ML-HSE06 + spin-orbit coupling gives In0.75Ga0.25As/GaAs0.8125Sb0.1875 on Hg0.0625Cd0.9375S(001) (remark: this method failed a lab check) an electron barrier from the first layer into the second of 0.4 eV.

ML-HSE06 + spin-orbit coupling predicts that ZnO/AlₓGa₁₋ₓN (x = 0.375), strained to ZnO (0001) (remark: this method failed a lab check) has an electron barrier from the first layer into the second of 0.7 eV.

ML-HSE06 + spin-orbit coupling gives CdS₁₋ₓTeₓ (x = 0.9375)/CdₓMg₁₋ₓTe (x = 0.8125), strained to Cd₀.₁₂₅Mg₀.₈₇₅Te (001) (remark: this method failed a lab check) an electron barrier from the first layer into the second of 0.3 eV.

ML-HSE06 + spin-orbit coupling gives AlₓGa₁₋ₓSb (x = 0.5625)/InAs₁₋ₓPₓ (x = 0.0625), strained to InP (001) (remark: this method failed a lab check) an electron barrier from the first layer into the second of -1.0 eV.

ML-HSE06 + spin-orbit coupling predicts that AlN/In0.1875Al0.375Ga0.4375N on GaN(10−10) (remark: this method failed a lab check) has an electron barrier from the first layer into the second of -1.3 eV.

ML-HSE06 + spin-orbit coupling predicts that AlSb/Ge, strained to Ge (110) (remark: this method failed a lab check) has an electron barrier from the first layer into the second of 0.3 eV.

ML-HSE06 + spin-orbit coupling gives InₓAl₁₋ₓAs (x = 0.625)/HgₓZn₁₋ₓSe (x = 0.6875), strained to InP (001) (remark: this method failed a lab check) an electron barrier from the first layer into the second of -0.9 eV.

ML-HSE06 + spin-orbit coupling predicts that Si/In₀.₁₈₇₅Al₀.₆₂₅Ga₀.₁₈₇₅As, strained to Si (110) (remark: this method failed a lab check) has an electron barrier from the first layer into the second of 0.1 eV.

ML-HSE06 + spin-orbit coupling predicts that InₓAl₁₋ₓP (x = 0.6875)/InₓAl₁₋ₓAs (x = 0.3125), strained to In₀.₂₅Ga₀.₇₅As (001) (remark: this method failed a lab check) has an electron barrier from the first layer into the second of 0.1 eV.

ML-HSE06 + spin-orbit coupling gives AlAs₁₋ₓPₓ (x = 0.5625)/Zn₀.₂₅Cd₀.₆₂₅Mg₀.₁₂₅S, strained to GaAs (001) (remark: this method failed a lab check) an electron barrier from the first layer into the second of -0.4 eV.

ML-HSE06 + spin-orbit coupling predicts that In0.9375Ga0.0625As0.375P0.625/In0.125Al0.875As0.3125Sb0.6875 on AlSb(110) (remark: this method failed a lab check) has an electron barrier from the first layer into the second of 1.2 eV.

ML-HSE06 + spin-orbit coupling predicts that InₓAl₁₋ₓAs (x = 0.875)/In₀.₇₅Al₀.₂₅As₀.₅P₀.₅, strained to InP (001) (remark: this method failed a lab check) has an electron barrier from the first layer into the second of 0.4 eV.

ML-HSE06 + spin-orbit coupling predicts that AlAs/InₓAl₁₋ₓP (x = 0.8125), strained to InP (001) (remark: this method failed a lab check) has an electron barrier from the first layer into the second of -0.1 eV.

ML-HSE06 + spin-orbit coupling gives Ge/Al0.25Ga0.75As on Ge(001) (remark: this method failed a lab check) an electron barrier from the first layer into the second of 0.1 eV.

ML-HSE06 + spin-orbit coupling predicts that AlₓGa₁₋ₓAs (x = 0.625)/In₀.₀₆₂₅Ga₀.₉₃₇₅As₀.₈₇₅P₀.₁₂₅, strained to Al₀.₄₃₇₅Ga₀.₅₆₂₅P (001) (remark: this method failed a lab check) has an electron barrier from the first layer into the second of 0.2 eV.

ML-HSE06 + spin-orbit coupling predicts that GaAs/InₓAl₁₋ₓP (x = 0.75), strained to GaSb (001) (remark: this method failed a lab check) has an electron barrier from the first layer into the second of 0.5 eV.

ML-HSE06 + spin-orbit coupling gives AlAs₁₋ₓSbₓ (x = 0.3125)/Al₀.₅₆₂₅Ga₀.₄₃₇₅P₀.₃₇₅Sb₀.₆₂₅, strained to InP (001) (remark: this method failed a lab check) an electron barrier from the first layer into the second of 0.1 eV.

ML-HSE06 + spin-orbit coupling predicts that InₓGa₁₋ₓAs (x = 0.875)/Al₀.₃₇₅Ga₀.₆₂₅As₀.₈₁₂₅P₀.₁₂₅Sb₀.₀₆₂₅, strained to InP (001) (remark: this method failed a lab check) has an electron barrier from the first layer into the second of 0.8 eV.

ML-HSE06 + spin-orbit coupling predicts that In0.875Ga0.125As/In0.375Al0.625As on InP(001) (remark: this method failed a lab check) has an electron barrier from the first layer into the second of 0.9 eV.

ML-HSE06 + spin-orbit coupling predicts that AlAs₁₋ₓPₓ (x = 0.125)/AlₓGa₁₋ₓAs (x = 0.6875), strained to GaAs₀.₆₂₅P₀.₃₇₅ (001) (remark: this method failed a lab check) has an electron barrier from the first layer into the second of 0.2 eV.

ML-HSE06 + spin-orbit coupling predicts that In₀.₃₇₅Ga₀.₆₂₅As₀.₈₇₅Sb₀.₁₂₅/InP₁₋ₓSbₓ (x = 0.5625), strained to GaSb (110) (remark: this method failed a lab check) has an electron barrier from the first layer into the second of 0.6 eV.

ML-HSE06 + spin-orbit coupling gives CdS₁₋ₓSeₓ (x = 0.5)/InAs₁₋ₓSbₓ (x = 0.25), strained to GaSb (001) (remark: this method failed a lab check) an electron barrier from the first layer into the second of -0.3 eV.

ML-HSE06 + spin-orbit coupling predicts that In0.0625Al0.9375P/In0.25Al0.375Ga0.375As0.375P0.625 on GaAs(001) (remark: this method failed a lab check) has an electron barrier from the first layer into the second of 0.5 eV.

ML-HSE06 + spin-orbit coupling gives AlAs/AlAs0.6875P0.3125 on InP(001) (remark: this method failed a lab check) an electron barrier from the first layer into the second of -0.2 eV.